At the ML-HSE06 level, Sr2Fe7Cu4B4O20 in P21 shows a high-frequency dielectric constant ε∞ of 4.14.